# Machine-learning estimates for possibly hypothetical materials (not calculations)

monolayer InSe on Pt(110); ML-r2SCAN+rVV10 with HSE06 band edges (remark: this method failed a lab check); electron barrier height 0.59 eV
ruthenium(0001)/single-layer molybdenum disulfide junction; ML-r2SCAN+rVV10 with HSE06 band edges (remark: this method failed a lab check); electron barrier height 0.74 eV
AuIn2(111)/single-layer zirconium diselenide junction; ML-r2SCAN+rVV10 with HSE06 band edges (remark: this method failed a lab check); electron barrier height 0.24 eV
copper(110)/single-layer molybdenum diselenide junction; ML-r2SCAN+rVV10 with HSE06 band edges (remark: this method failed a lab check); electron barrier height 0.59 eV
zirconium ditelluride/single-layer bismuth telluride junction; ML-r2SCAN+rVV10 with HSE06 band edges (remark: this method failed a lab check); electron barrier height -0.07 eV
niobium diselenide/single-layer titanium trisulfide junction; ML-r2SCAN+rVV10 with HSE06 band edges (remark: this method failed a lab check); electron barrier height 0.85 eV
monolayer GaSe on Cu3Au(111); ML-r2SCAN+rVV10 with HSE06 band edges (remark: this method failed a lab check); electron barrier height 0.77 eV
cobalt disilicide (111)/single-layer antimonene junction; ML-r2SCAN+rVV10 with HSE06 band edges (remark: this method failed a lab check); electron barrier height 1.02 eV
monolayer BiOBr on Ti3C2Cl2; ML-r2SCAN+rVV10 with HSE06 band edges (remark: this method failed a lab check); electron barrier height -0.15 eV
titanium carbide (100)/single-layer gallium selenide junction; ML-r2SCAN+rVV10 with HSE06 band edges (remark: this method failed a lab check); electron barrier height 1.04 eV
monolayer α-In2Se3 (tetrahedral In down) on Co(10-10); ML-r2SCAN+rVV10 with HSE06 band edges (remark: this method failed a lab check); electron barrier height 0.20 eV
vanadium(100)/single-layer bismuth oxychloride junction; ML-r2SCAN+rVV10 with HSE06 band edges (remark: this method failed a lab check); electron barrier height -0.23 eV
tantalum nitride (100)/single-layer lead iodide junction; ML-r2SCAN+rVV10 with HSE06 band edges (remark: this method failed a lab check); electron barrier height 0.54 eV
AuIn2(111)/single-layer germanium selenide junction; ML-r2SCAN+rVV10 with HSE06 band edges (remark: this method failed a lab check); electron barrier height 0.81 eV
palladium(111)/single-layer tin monoxide junction; ML-r2SCAN+rVV10 with HSE06 band edges (remark: this method failed a lab check); electron barrier height 1.89 eV
monolayer MoSe2 on TiN(100); ML-r2SCAN+rVV10 with HSE06 band edges (remark: this method failed a lab check); electron barrier height 0.21 eV